Estimated by a model fitted to DFT

ML-estimated HSE06 predicts that the nearest-neighbour configuration of Ga substituting for Zr and a single N interstitial in monoclinic ZrO2 has a binding energy (Fermi level at mid-gap) of 0.97 eV.
estimated HSE06 predicts that Ru on Si's site next to Sb on Si's site in silicon has a stabilization energy of the pair in Ru_Si(-1) + Sb_Si(+1) → Ru_Si–Sb_Si(0) of 0.66 eV.
surrogate HSE06 gives the first-neighbour pair formed by one Ge atom in place of a host Hf atom and an empty Zr lattice site in Hf0.5Zr0.5O2 in hafnia's polar orthorhombic form, with Hf and Zr in alternate (001) planes a pair binding energy for a Fermi level at the host's own trapped hole's level of 0.3 eV.
estimated HSE06 gives a complex of bromine in place of one sulfur atom and a missing tungsten atom in 2H-WS2 [P63/mmc] a complex binding energy for total charge 0 of 1.26 eV.